The numbers that follow are not calculations or measurements: all are machine-learned estimates of what the specified method would give. Some random noise has been added.

Modelling the Mo (110)/TaN (001) (rock salt type) interface after the addition of 11.4 O atoms per square nanometre (remark: not checked against measurements) with surrogate r2SCAN meta-GGA, one finds that the separation energy per unit area (after relaxation, impurity kept on the side that minimizes the energy) is 1.7 J/m².
Note on an indium–copper defect pair (In_W–Cu_i) in 2H-tungsten(IV) selenide: binding energy (positive if they attract) (between neutral defects) with surrogate HSE06 hybrid DFT is 1.2 eV.
The table lists the surrogate HSE06 hybrid DFT pairing energy (energy released on pairing) for neutral defects for the (Sb_Se–Cu_i) defect complex in 2H-WSe2 as 1.76 eV.
In surrogate r2SCAN meta-GGA, the minimum segregation energy (interface minus semiconductor interior, at the most favourable site) associated with one Pd atom in an interstitial position at the SiGe (110) face beneath a layer of NbC (rock salt) (remark: an idealized interface) is -1.7 eV.
We consider diamond cubic Si (Fd-3m) containing the Mn_i defect attached to the Se4V complex, for which the surrogate HSE06 hybrid DFT interstitial trapping energy (energy before capture minus energy after, neutral charge states throughout) is 0.1 eV.
What does surrogate r2SCAN meta-GGA give for the bulk-to-interface transfer energy (dopant energy at the best interface site minus that in the semiconductor) of P on the Si sublattice at the Si (110) face beneath a layer of VGe2 (remark: an idealized interface)? about -1.4 eV.
The surrogate r2SCAN meta-GGA value of the work of adhesion (energy per area to part the interface into relaxed surfaces, leaving the impurity where the energy is lower) for the Au (001)-on-Ru-ended caesium chloride-structured RuSi (111) interface carrying 0.29 ML of Mn (remark: not checked against measurements) is 2.7 J/m².
